Output of a DFT surrogate for known or invented materials (not first-principles results)

formula  space group  functional  result
Sr₃ZnGe₂O₈  C2/c  ML-r²SCAN  non-SOC r2SCAN band gap 3.94 eV
CsPbZnBr₅  C2/c  ML-r2SCAN+rVV10  estimated E_g^dir (with SOC) 2.71 eV
YAl₂Ga₈Pd  C2/m  ML-r²SCAN  DOS(E_F) 0.310 per eV per atom
CoZr₅  Cmmm  ML-r²SCAN  R(550 nm) 56.7 %